* film of Zr5Ge3 on F-terminated diamond(111): ML-r2SCAN interface energy E_int -4.26 J/m^2
* Au5Sn on O-terminated diamond(110): ML-r2SCAN interface energy E_int 1.94 J/m^2
* film of C49-TiSi2 on AlN(000-1): ML-r2SCAN interface energy E_int 2.11 J/m^2
* film of Rh2Si on β-Ga2O3(100): ML-r2SCAN interface energy E_int 1.64 J/m^2